Task: estimate the ML-DFT (r2SCAN) result for YMg$_{2}$Cu$_{2}$Co$_{2}$ in R-3m.
Answer: plasma frequency 3.6 eV

Task: estimate the ML-DFT (r2SCAN) result for Ca$_{3}$ScAl$_{2}$Cu$_{4}$Pd$_{3}$ in R3m.
Answer: plasma frequency 4.3 eV

Task: estimate the ML-r2SCAN+rVV10 result for Hf5Te2Sb2 in P-3m1.
Answer: plasma frequency 2.3 eV

Q: What does ML-DFT (r2SCAN) give for Mg$_{3}$CuAg$_{4}$ in I4/mmm?
A: The plasma frequency is 8.1 eV.

Q: What does ML-DFT (r2SCAN) give for Sc4Cu3 in I4/mmm?
A: The plasma frequency is 3.5 eV.

Q: What does ML-DFT (r2SCAN) give for PrZr$_{2}$Al$_{4}$As$_{2}$Pt in I4/mmm?
A: The plasma frequency is 3.7 eV.

Task: estimate the ML-DFT (r2SCAN) result for Sc$_{3}$Ni$_{6}$Sn$_{5}$ in Immm.
Answer: plasma frequency 2.8 eV

Task: estimate the ML-DFT (r2SCAN) result for W$_{23}$Rh$_{48}$Ge in Pm.
Answer: plasma frequency 2.9 eV

Task: estimate the ML-DFT (r2SCAN) result for MoNi$_{12}$Al$_{3}$ in C222.
Answer: plasma frequency 2.3 eV

Q: What does ML-DFT (r2SCAN) give for CaCu$_{5}$Sn in Pnma?
A: The plasma frequency is 3.9 eV.

Task: estimate the ML-DFT (r2SCAN) result for VFe$_{12}$NiSb$_{10}$ in Pmm2.
Answer: plasma frequency 2.3 eV

Task: estimate the ML-DFT (r2SCAN) result for CaRu$_{2}$Al$_{2}$C in P3m1.
Answer: plasma frequency 4.1 eV

Task: estimate the ML-DFT (r2SCAN) result for Zr$_{3}$RhSb$_{2}$ in P4/mmm.
Answer: plasma frequency 3.8 eV

Q: What does ML-DFT (r2SCAN) give for LiPt$_{4}$Cu$_{2}$ in C2/m?
A: The plasma frequency is 4.4 eV.

Task: estimate the ML-DFT (r2SCAN) result for RbNi12Be8CdAs4 in Pmm2.
Answer: plasma frequency 3.5 eV

Task: estimate the ML-DFT (r2SCAN) result for Ti$_{4}$SnC$_{2}$P in P-6m2.
Answer: plasma frequency 3.6 eV